Properties predicted by machine learning for materials that may not exist (not calculations)

[ML-r²SCAN with HSE06 band edges] Ba2Ge in Pnma, La on Ba's site (remark: further charges may be stable): transition level above valence band (+1/0) = 0.3 eV
[ML-DFT-HSE06] In₂Hf₂O₇ in C2/m, oxygen self-interstitial (Oᵢ) (remark: further charges may be stable): transition level above valence band (+1/0) = 1.1 eV
[ML-r²SCAN with HSE06 band edges] MgSiN2 in Fdd2, interstitial N (remark: further charges may be stable): transition level above valence band (+1/0) = 1.5 eV
[ML-r²SCAN with HSE06 band edges] CuInTeS in Cc, indium-on-copper antisite defect (In_Cu) (remark: further charges may be stable): transition level above valence band (+1/0) = 1.0 eV
[ML-DD-RSH-CAM] YAl3(BO3)4 in R32, Si on Al's site (remark: further charges may be stable): transition level above valence band (+1/0) = 8.0 eV
[ML-DFT-HSE06] ZrS2 in P-3m1, interstitial H (remark: further charges may be stable): transition level above valence band (+1/0) = 1.7 eV
[ML-r²SCAN with HSE06 band edges] YNbO₄ in I4₁/a, oxygen-site nitrogen (N_O) (remark: further charges may be stable): transition level above valence band (+1/0) = 2.0 eV
[ML-DFT-HSE06] Ca₅Ti₂N₆ in P-1, nitrogen-site palladium (Pd_N) (remark: further charges may be stable): transition level above valence band (+1/0) = 1.3 eV
[ML-DD-RSH-CAM] RaCaSiO4 in Pnma, interstitial Si (remark: further charges may be stable): transition level above valence band (+1/0) = 5.9 eV
[ML-r²SCAN+rVV10 with HSE06 band edges] InSbS3 in Pnma, C on Sb's site (remark: further charges may be stable): transition level above valence band (+1/0) = 0.8 eV
[ML-DD-RSH-CAM] K2AuP in Cmcm, Ba on K's site (remark: further charges may be stable): transition level above valence band (+1/0) = 1.9 eV
[ML-DFT-HSE06] CuIn2PS2 in I-4m2, Tm on Cu's site (remark: further charges may be stable; 4f levels left out): transition level above valence band (+1/0) = 1.0 eV
[ML-DFT-HSE06] GeO₂ in P6₃mc, germanium-site niobium (Nb_Ge) (remark: further charges may be stable): transition level above valence band (+1/0) = 3.7 eV
[ML-DFT-HSE06] Mg₃SO₆ in R-3, oxygen self-interstitial (Oᵢ) (remark: further charges may be stable): transition level above valence band (+1/0) = 1.1 eV
[ML-DFT-HSE06] In4AsP3 in P-43m, C on P's site (remark: further charges may be stable): transition level above valence band (+1/0) = 0.0 eV
[ML-DFT-HSE06] Ge₂TeSe in Pm, germanium-site cobalt (Co_Ge) (remark: further charges may be stable): transition level above valence band (+1/0) = 0.0 eV
[ML-r²SCAN with HSE06 band edges] monoclinic Ag2 Al2 Se3 Te1 in C2, no. 5, substitutional cerium impurity at the silver site (remark: further charges may be stable): transition level above valence band (+1/0) = 2.0 eV
[ML-r²SCAN+rVV10 with HSE06 band edges] CaSn2F6 in P-1, La on Ca's site (remark: further charges may be stable): transition level above valence band (+1/0) = 3.3 eV
[ML-DFT-HSE06] BaSrCu₂O₄ in Amm2, oxygen-on-strontium antisite defect (O_Sr) (remark: further charges may be stable): transition level above valence band (+1/0) = 0.4 eV
[ML-DD-RSH-CAM] Cu₂BeSiS₄ in I-42m, copper-site magnesium (Mg_Cu) (remark: further charges may be stable): transition level above valence band (+1/0) = 2.9 eV
[ML-r²SCAN with HSE06 band edges] low-pressure Mg₃BN₃, nitrogen-site germanium (Ge_N) (remark: further charges may be stable): transition level above valence band (+1/0) = 0.9 eV
[ML-DD-RSH-CAM] SrS in Fm-3m, sulfur-site chlorine (Cl_S) (remark: further charges may be stable): transition level above valence band (+1/0) = 4.1 eV
[ML-DFT-HSE06] YOF in P4/nmm, yttrium vacancy (V_Y) (remark: further charges may be stable): transition level above valence band (+1/0) = 1.4 eV
[ML-DFT-HSE06] Li₄CeY₃Se₈ in R-3m, selenium-on-yttrium antisite defect (Se_Y) (remark: further charges may be stable): transition level above valence band (+1/0) = 0.6 eV
[ML-r²SCAN with HSE06 band edges] Be₂Ge₅N₈ in Pnma, interstitial hydrogen atom (Hᵢ) (remark: further charges may be stable): transition level above valence band (+1/0) = 3.3 eV
[ML-DFT-HSE06] HgCd₂Te₃ in Cmc2₁, tellurium-site bromine (Br_Te) (remark: further charges may be stable): transition level above valence band (+1/0) = 1.0 eV
[ML-DFT-HSE06] TaBeAsO6 in Pccn, interstitial Be (remark: further charges may be stable): transition level above valence band (+1/0) = 3.6 eV
[ML-DFT-HSE06] ZnSnAs₂ in I-42d, tin vacancy (V_Sn) (remark: further charges may be stable): transition level above valence band (+1/0) = 0.2 eV
[ML-DFT-HSE06] Ag8GeS6 in Pna21, Sb on Ge's site (remark: further charges may be stable): transition level above valence band (+1/0) = 1.2 eV
[ML-DFT-HSE06] Sr₂₉La₂O₃₂ in C2/m, oxygen-site carbon (C_O) (remark: further charges may be stable): transition level above valence band (+1/0) = 2.4 eV
[ML-DFT-HSE06] Sr₂ScTaO₆ in I4/m, oxygen-site arsenic (As_O) (remark: further charges may be stable): transition level above valence band (+1/0) = 2.9 eV
[ML-DFT-HSE06] orthorhombic Ge1 O8 Sn3 in Immm, no. 71, substitutional gadolinium impurity at the germanium site (remark: further charges may be stable; 4f levels left out): transition level above valence band (+1/0) = 0.0 eV